A fitted model's guesses (not first-principles results):

formula	space group	functional	density of states at the Fermi level with spin-orbit coupling [per eV per atom]
Hf-Ni-Co compound HfNiCo5	P4/mmm	ML-r2SCAN	0.75